Rough figures, taken from calculations and perturbed at random

silicon-I, defect pair of interstitial carbon and an antimony substitutional by approximate HSE => binding energy of the complex for (Sb$_{Si}$-C$_{i}$)$^{2+}$ from Sb$_{Si}^{1+}$ + C$_{i}^{1+}$ (positive = bound) 0.1 eV
alpha-quartz silica (space group P3$_2$21), defect pair of a tin dopant on a silicon site and a boron dopant on a silicon site by approximate HSE (remark: the host may rearrange around B_Si–Sn_Si(+1)) => binding energy of the complex for (B$_{Si}$-Sn$_{Si}$)$^{1+}$ from B$_{Si}^{1+}$ + Sn$_{Si}^{0}$ (positive = bound) 0.14 eV
beta-gallium oxide, defect pair of interstitial hydrogen and a chlorine dopant on an oxygen site by approximate HSE => transition level ε(2+/0) measured from the VBM 4.05 eV
cubic yttrium oxide, defect pair of an oxygen monovacancy and a germanium dopant on an yttrium site by approximate HSE => transition level ε(1+/1-) measured from the VBM 4.73 eV
HfO2 (space group P21/c), S migration by the interstitial mechanism, monoclinic, charge +2 by approximate r²SCAN => migration barrier in the (1 0 0) plane 2.49 eV
wurtzite AlN (space group P63mc), Ca on Al's site next to Zn on Al's site by approximate HSE => transition level ε(1+/0) measured from the VBM -0.1 eV
alpha-alumina, defect pair of an oxygen monovacancy and a hafnium dopant on an aluminum site by approximate HSE => transition level ε(0/1-) measured from the VBM 6.51 eV
wurtzite gallium nitride, defect pair of a sulfur dopant on a nitrogen site and a calcium dopant on a gallium site by approximate HSE => binding energy of the complex for (Ca$_{Ga}$-S$_{N}$)$^{0}$ from Ca$_{Ga}^{1-}$ + S$_{N}^{1+}$ (positive = bound) 0.11 eV
4H-silicon carbide, defect pair of a carbon interstitial and a germanium dopant on a silicon site by approximate HSE => binding energy of the complex for n-type limit, E$_F$ = E$_c$ (positive = bound) -0.36 eV
tetragonal zirconium silicate (space group I4$_1$/amd), nitrogen dopant on an oxygen site by approximate HSE => transition level ε(0/1-) measured from the VBM 1.74 eV
fcc silver (space group Fm$\bar{3}$m), helium diffusing interstitially by approximate r²SCAN => 3D migration barrier 0.35 eV
ordered ferroelectric Hf$_{0.5}$Zr$_{0.5}$O$_2$ (space group Pc), silver diffusing interstitially, 2+ charge state, unpaired electrons: 1 by approximate r²SCAN => energy barrier for migration along [1 0 0] 1.1 eV
cubic diamond (carbon), defect pair of a germanium substitutional and an aluminum substitutional by approximate HSE => binding energy of the complex for (Al$_{C}$-Ge$_{C}$)$^{1-}$ from Al$_{C}^{1-}$ + Ge$_{C}^{0}$ (positive = bound) -2.8 eV
ZnSe (space group F-43m), Hf migration by the interstitial mechanism, zinc-blende, charge +4 by approximate r²SCAN (remark: In r2SCAN a form with the displaced host atom further from the guest, or the host further rearranged, lies up to 0.1 eV below the lowest compact form) => 3D migration barrier 0.46 eV
bixbyite scandium oxide, defect pair of an oxygen monovacancy and a nitrogen dopant on an oxygen site by approximate HSE => binding energy of the complex for (N$_{O}$-V$_{O}$)$^{1+}$ from N$_{O}^{1-}$ + V$_{O}^{2+}$ (positive = bound) 0.89 eV
bixbyite In2O3 (space group Ia-3), vacancy of O next to a vacancy of O by approximate HSE => binding energy of the complex for neutral defects (positive = bound) 0.86 eV
h-boron nitride, defect pair of a nitrogen-on-boron antisite defect and a nitrogen-on-boron antisite defect by approximate HSE => transition level ε(2+/1+) measured from the VBM 0.86 eV
rutile germanium dioxide (space group P4$_2$/mnm), argon diffusing interstitially, neutral charge state by approximate r²SCAN => energy barrier for migration along [0 0 1] 0.13 eV
tetragonal rutile tin dioxide, defect pair of a gallium dopant on a tin site and a gallium dopant on a tin site by approximate HSE => transition level ε(1-/2-) measured from the VBM 1.75 eV
cubic indium phosphide (space group F$\bar{4}$3m), defect pair of an indium monovacancy and a nitrogen dopant on a phosphorus site by approximate HSE (remark: N_P–v_In(+1) can rearrange into a lower defect; the host may rearrange around N_P–v_In(+1); N_P–v_In can rearrange into a lower defect) => transition level ε(1+/2-) measured from the VBM 0.8 eV
periclase (magnesium oxide), defect pair of interstitial hydrogen and a boron dopant on a magnesium site by approximate HSE => transition level ε(2+/0) measured from the VBM 3.92 eV
hexagonal lanthanum oxide (space group P$\bar{3}$m1), defect pair of an oxygen interstitial and an yttrium dopant on a lanthanum site by approximate HSE (remark: a level of Y_La(-1) may be missing) => binding energy of the complex for n-type limit, E$_F$ = E$_c$ (positive = bound) -0.06 eV
InGaZnO4 (space group P2/m), Zn on Ga's site, an ordered alloy by approximate HSE => transition level ε(1+/0) measured from the VBM -0.08 eV